Estimated by a model fitted to DFT

When the Cu_Ce-Ta_Ce complex in ceria (CeO2) (space group Fm-3m) is calculated with surrogate HSE06, the neutral-state association energy is 3.05 eV.

We ran ML-estimated HSE06 on the oxygen vacancy beside beryllium substituting for indium in bixbyite In2O3 (space group Ia-3) and found that its binding energy at E_F = the conduction band's bottom is 1.66 eV.

We ran estimated r2SCAN on Fe migration by the vacancy mechanism in SiC (space group F-43m) (3C, on Si's site, paired with a vacancy of Si, charge 0) and found that its activation energy for migration is 4.95 eV.

When Nb on Ga's site next to interstitial N in beta-Ga2O3 (space group C2/m) is calculated with ML-HSE06, the binding energy at E_F = the host's own trapped hole's level is -1.79 eV.

We ran estimated HSE06 on substitutional In on the Mo site as a nearest neighbour of substitutional La on the Mo site in bulk 2H-MoS2 and found that its binding energy (positive if they attract) (In_Mo(-2) + La_Mo(-1) → In_Mo–La_Mo(-3)) is -0.7 eV.

We ran ML-estimated HSE06 on P on the Si sublattice as a nearest neighbour of Se on the N sublattice in β-Si3N4 and found that its binding energy, neutral complex from neutral partners is 3.67 eV.

When Re on the Ca site paired with an extra, interstitial H atom in fluorite CaF2 is calculated with estimated HSE06 (remark: shallow levels aren't counted), the transition level above valence band (+3/+2) is 3.62 eV.

When interstitial H next to interstitial N in θ-Al2O3 is calculated with surrogate HSE06 (remark: shallow levels aren't counted), the charge transition level (+3/+2) below the conduction band minimum is 6.53 eV.

We ran ML-predicted HSE06 on Cl at a site normally held by O adjacent to Te substituting for O in monoclinic ZrO2 and found that its stabilization energy of the pair in Cl_O(0) + Te_O(0) → Cl_O–Te_O(0) is 0.63 eV.

We ran surrogate HSE06 on a complex of substitutional oxygen on the carbon sublattice and an iron atom at an interstitial site in C (space group Fd-3m) and found that its association energy for O_C(-1) + Fe_i(0) → O_C–Fe_i(-1) is 4.92 eV.

When vacancy-mediated As diffusion in HfO2 (space group P21/c) (monoclinic, on O's site, paired with a vacancy of O, charge +1) is calculated with ML-r2SCAN, the diffusion barrier is 2.81 eV.

When a Nb_Ti substitution next to a Sn atom occupying a Ti site in rutile TiO2 is calculated with surrogate HSE06, the binding energy of the 0 complex is -0.07 eV.

When a complex of the Sb-on-Zn substitution and Cl substituting for S at nearest-neighbour separation in zinc-blende ZnS (space group F-43m) is calculated with ML-predicted HSE06 (remark: shallow levels aren't counted), the transition level below conduction band (+1/0) is 1.43 eV.

When a nearest-neighbor pair of P at a Ga site and Na substituting for Ga in InGaZnO4 (space group P2/m) (an ordered alloy) is calculated with ML-estimated HSE06 (remark: shallow levels aren't counted), the position of the +1/0 level above the VBM is 0.51 eV.

We ran ML-predicted HSE06 on La on Zr's site next to W on Zr's site in Hf0.5Zr0.5O2 in hafnia's polar orthorhombic form, with Hf and Zr in alternate (001) planes (remark: shallow levels aren't counted) and found that its thermodynamic charge transition level (+1/0) from the valence band is 3.31 eV.

When a complex of Re in place of one Be atom and a Sr atom occupying a Be site in alpha-BeO is calculated with estimated HSE06, the binding energy (attraction positive) for Re_Be(-2) + Sr_Be(0) → Re_Be–Sr_Be(-2) is 0.58 eV.

We ran estimated HSE06 on an oxygen atom occupying a nitrogen site beside substitutional niobium on the gallium sublattice in wurtzite GaN (space group P63mc) and found that its energy released by the reaction Nb_Ga(0) + O_N(+1) → Nb_Ga–O_N(+1) is 0.29 eV.

We ran estimated HSE06 on a complex of Sn at a La site and interstitial F in rhombohedral LaAlO3 and found that its charge-neutral pair binding energy is 3.69 eV.

When As on O's site next to Mo on Si's site in orthorhombic Si2N2O is calculated with ML-predicted HSE06 (remark: shallow levels aren't counted), the location of ε(-2/-3) above the valence band edge is 6.48 eV.

We ran surrogate HSE06 on interstitial Cr next to interstitial Cr in c-Si (remark: shallow levels aren't counted) and found that its E(+1/0) − E_VBM is 0.99 eV.

We ran ML-predicted HSE06 on Ti occupying one Al site paired with the In_Al substitutional defect at nearest-neighbour distance in wurtzite AlN (space group P63mc) (remark: shallow levels aren't counted) and found that its thermodynamic 0/-1 level above the valence band is 4.9 eV.

We ran estimated HSE06 on the B_Y-Zr_Y complex in cubic Y2O3 and found that its complex binding energy for total charge -1 is 0.86 eV.

When the I_N substitutional defect adjacent to interstitial Cr in hexagonal BN is calculated with estimated HSE06 (remark: shallow levels aren't counted), the transition level above valence band (+4/+3) is 0.69 eV.

We ran ML-r2SCAN on Se on interstitial sites with charge +4 in LiTaO3 (space group R3c) (rhombohedral) and found that its migration barrier is 2.2 eV.